Estimates, from a fitted model

# ML-estimated bulk modulus B [GPa]; ML-estimated enthalpy of formation from the elements [eV/atom]; ML-estimated Debye temperature [kelvin]
VGa (Pm-3m): 144 -0.30 430
SrTe2O5: 34.9 -1.8 248
Zr0.15Hf0.85C0.97: 238 -1.1 577
NdCuSi8W2: 156 -0.32 526
Tb3Si4Ag4 (Immm): 99 -0.55 337
AsO4 (C2/c): 15.3 -0.60 245
Ti(FeNi3)4: 193 -0.17 451
GeC1.017B0.012Br0.003: 185 0.16 718
DyTi3Al3Mo2C3: 157 -0.62 562
Al9S14: 101 -1.3 514
Eu(RhSb3)4: 92 -0.46 243
YbTeHg: 41.7 -1.1 151
Na2AuP: 35.5 -0.48 223
Al4SnC4: 151 -0.09 622
CoCrMnGe (Im-3m): 178 -0.19 401
CeMoO4: 121 -2.9 398
GeSeO4 (P21/c): 36.0 -1.4 332
Ag2PtO3: 109 -0.39 208
Co4C3: 245 0.14 540
ErBi0.06Ta0.94O4: 169 -3.5 399
LaYS3: 76 -2.4 299
Mn3Ga4Te2S8: 46.9 -0.9 263
CrHgO4: 54 -1.2 225
EuBiO3 (Pnma): 110 -2.4 307